Surrogate-model predictions

bixbyite In2O3, 1NN complex of one S atom in place of a host O atom with Si on the O sublattice by ML-estimated HSE06 => binding energy (positive if they attract) (S_O(0) + Si_O(0) → S_O–Si_O(0)) 0.97 eV
corundum (Al2O3), F at an O site beside Be replacing an Al atom by ML-HSE06 => binding energy (positive if they attract) (between neutral defects) 7.89 eV
cuprite Cu2O, single Be interstitial and the Na-on-Cu substitution side by side by ML-HSE06 (remark: shallow levels aren't counted) => thermodynamic +1/0 level above the valence band 1.49 eV
HfZrO4 (Pc), Sb_Zr-Be_i complex, an ordered alloy by surrogate HSE06 => energy gain upon Sb_Zr(-1) + Be_i(0) → Sb_Zr–Be_i(-1) 0.65 eV
B4 ZnO, nearest-neighbour pair of interstitial Co and O at a site normally held by Zn by ML-predicted HSE06 => binding energy (positive if they attract) (O_Zn(-2) + Co_i(+1) → O_Zn–Co_i(-1)) 3.27 eV
InGaZnO4 (P2/m), Mg_Zn-Ti_Ga pair, an ordered alloy by ML-estimated HSE06 => binding energy of the complex formed via Mg_Zn(0) + Ti_Ga(+1) → Mg_Zn–Ti_Ga(+1) 0.05 eV
SiGe (F-43m), +3 state of Cr atom at an interstitial site, ordered zinc-blende by estimated HSE06 => energy barrier for diffusion (excluding formation) 1.3 eV
ZrO2 (P42/nmc), B(i) with charge +1, tetragonal by ML-predicted HSE06 => activation energy for migration 1.42 eV
MoS2, interstitially diffusing Cl [+1], bulk 2H by ML-r2SCAN => long-range migration barrier 0.73 eV
GeO2 (P3121), Mn in interstitial configuration in charge state 0, α-quartz by ML-r2SCAN => activation energy for migration 0.37 eV
cubic BAs (F-43m), nearest-neighbor pair of a vacant As site and Sc at a B site by surrogate HSE06 (remark: shallow levels aren't counted) => transition level above valence band (+1/0) 0.55 eV
C-type Y2O3, complex of P replacing an O atom and a Ni interstitial by ML-HSE06 => E_B (neutral) 1.54 eV
SiC (F-43m), W_C-V_C pair carrying total charge -2, 3C by surrogate r2SCAN => migration barrier 4.34 eV
α-quartz SiO2, S_O with a neighbouring V_O, q = -2 by ML-r2SCAN => long-range migration barrier 5.1 eV
WS2 (P63/mmc), interstitial Sb atom with charge -1, bulk 2H by ML-estimated HSE06 => hopping barrier for long-range diffusion 1.02 eV
hexagonal La2O3, Ga_O-Mo_La pair by ML-estimated HSE06 => pair binding energy at total charge +8 -0.87 eV
CdTe (F-43m), -2 state of Cd-site Si with an adjacent Cd vacancy, zinc-blende by ML-predicted HSE06 => migration barrier 1.74 eV
wurtzite BeO, Ca on Be's site next to Fe on Be's site by ML-predicted HSE06 => defect-pair binding energy for Ca_Be(0) + Fe_Be(+1) → Ca_Be–Fe_Be(+1) 0.22 eV
Si2N2O (Cmc21), interstitial Ag atom in the -1 charge state, orthorhombic by ML-estimated r2SCAN => energy barrier for diffusion (excluding formation) 0.57 eV
wurtzite AlN, nearest-neighbour pair of the Fe_i defect and a vacancy left by a missing Al atom by surrogate HSE06 => binding energy (positive if they attract) (Fermi level at the conduction band's bottom) 1.39 eV
rutile SnO2, one Cr atom in an interstitial position directly beside the C_O substitutional defect by surrogate HSE06 (remark: shallow levels aren't counted) => location of ε(+1/0) above the valence band edge 2.34 eV
MgO (Fm-3m), B-on-Mg substitution and the Ag-on-Mg substitution on neighbouring sites by ML-HSE06 => binding energy for all-neutral constituents 4.4 eV
baddeleyite-type HfO2, nearest-neighbour pair of a vacancy on the Hf sublattice and Al occupying one Hf site by surrogate HSE06 => pair binding energy (Al_Hf(0) + v_Hf(0) → Al_Hf–v_Hf(0)) 1.17 eV
diamond, nearest-neighbour configuration of Cl at a site normally held by C and the Sn-on-C substitution by ML-estimated HSE06 => energy released by the reaction Cl_C(+2) + Sn_C(0) → Cl_C–Sn_C(+2) 0.45 eV
diamond cubic Si (Fd-3m), bismuth substituting for silicon paired with a manganese atom at an interstitial site by estimated HSE06 (remark: shallow levels aren't counted) => transition level below conduction band (+2/+1) 0.51 eV
zinc-blende GaAs, strontium on the gallium site beside a tin atom occupying a gallium site by estimated HSE06 => binding energy (positive if they attract) (between neutral defects) 1.53 eV
TaC (Fm-3m), substitutional Ge on the Ta sublattice diffusing with a Ta vacancy, rock-salt by ML-r2SCAN => kinetic barrier to long-range diffusion 4.33 eV
hafnon (HfSiO4), Mg on Si's site next to a vacancy of Si by surrogate HSE06 => reaction energy gain for Mg_Si(+1) + v_Si(0) → Mg_Si–v_Si(+1) 1.85 eV
cubic InP (F-43m), complex of a N atom occupying a P site and a vacant P site by estimated HSE06 => binding energy (positive if they attract) (N_P(0) + v_P(-1) → N_P–v_P(-1)) 0.16 eV
c-BN, titanium replacing a boron atom beside tin on the boron site by ML-predicted HSE06 => reaction energy gain for Sn_B(+1) + Ti_B(+1) → Sn_B–Ti_B(+2) -0.65 eV
rutile TiO2, Hf_Ti-Mg_Ti pair by ML-estimated HSE06 => fixed-charge binding energy for Hf_Ti(0) + Mg_Ti(0) → Hf_Ti–Mg_Ti(0) 0.05 eV
β-Si3N4, nearest-neighbour configuration of Hf substituting for Si and a single Si vacancy by ML-estimated HSE06 => fixed-charge binding energy (q = -1) 1.49 eV